Calculated results with some random noise added

compound & space group & system & theory & remark & result \\
\hline
zinc-blende GaAs & F-43m & In on Ga's site next to In on Ga's site & approximate HSE06 & - & pairing energy (positive means attraction) for In$_{Ga}^{0}$ + In$_{Ga}^{0}$ -> (In$_{Ga}$–In$_{Ga}$)$^{0}$ -0.19 eV \\
α-gallium mononitride & - & complex formed by a gallium monovacancy and a hydrogen interstitial defect & approximate HSE06 & - & pairing energy (positive means attraction) for V$_{Ga}^{3-}$ + H$_{i}^{+}$ -> (V$_{Ga}$–H$_{i}$)$^{2-}$ 4.38 eV \\
rutile SnO2 & P42/mnm & N on O's site next to interstitial H & approximate HSE06 & - & pairing energy (positive means attraction) for neutral defects 2.03 eV \\
rock-salt magnesium monoxide & - & complex formed by nitrogen substituting for oxygen and a magnesium monovacancy & approximate HSE06 & N_O–v_Mg can rearrange into a lower defect & pairing energy (positive means attraction) for N$_{O}^{+}$ + V$_{Mg}^{2-}$ -> (N$_{O}$–V$_{Mg}$)$^{-}$ 1.61 eV \\
tetragonal SrTiO3 & I4/mcm & Na on Sr's site next to Nb on Ti's site & approximate HSE06 & sensitive to the host's soft mode; the perfect host can distort, which the reference lacks & pairing energy (positive means attraction) for Na$_{Sr}^{-}$ + Nb$_{Ti}^{+}$ -> (Na$_{Sr}$–Nb$_{Ti}$)$^{0}$ 0.27 eV \\
baddeleyite-type hafnium(IV) oxide & - & complex formed by calcium substituting for hafnium and a copper interstitial defect & approximate HSE06 & - & pairing energy (positive means attraction) for Ca$_{Hf}^{2-}$ + Cu$_{i}^{-}$ -> (Ca$_{Hf}$–Cu$_{i}$)$^{3-}$ 0 eV \\
rhombohedral lanthanum aluminium oxide & - & complex formed by hafnium substituting for aluminum and hafnium substituting for aluminum & approximate HSE06 & - & pairing energy (positive means attraction) for Hf$_{Al}^{+}$ + Hf$_{Al}^{+}$ -> (Hf$_{Al}$–Hf$_{Al}$)$^{2+}$ -0.38 eV \\
4H-carborundum & No. 186 & complex formed by boron substituting for silicon and a fluorine interstitial defect & approximate HSE06 & B_Si–F_i can rearrange into a lower defect & pairing energy (positive means attraction) for B$_{Si}^{-}$ + F$_{i}^{-}$ -> (B$_{Si}$–F$_{i}$)$^{2-}$ -0.38 eV \\
C-type yttrium sesquioxide & - & complex formed by nitrogen substituting for oxygen and an oxygen monovacancy & approximate HSE06 & - & pairing energy (positive means attraction) for neutral defects 2.35 eV \\
2H-MoS2 & P63/mmc & Cl on S's site next to N on S's site & approximate HSE06 & - & pairing energy (positive means attraction) for Cl$_{S}^{0}$ + N$_{S}^{-}$ -> (Cl$_{S}$–N$_{S}$)$^{-}$ 0.24 eV \\
CuAu-I ordered GaInAs$_2$ & No. 115 & complex formed by carbon substituting for arsenic and silicon substituting for gallium, alloy with ordered site occupancy & approximate HSE06 & C_As–Si_Ga(0) can rearrange into a lower defect & pairing energy (positive means attraction) for Fermi energy at the valence band edge 0.57 eV \\
rutile TiO2 & P42/mnm & F on O's site next to Nb on Ti's site & approximate HSE06 & sensitive to the host's soft mode & pairing energy (positive means attraction) for Fermi level at the host's own trapped electron's level 0.26 eV \\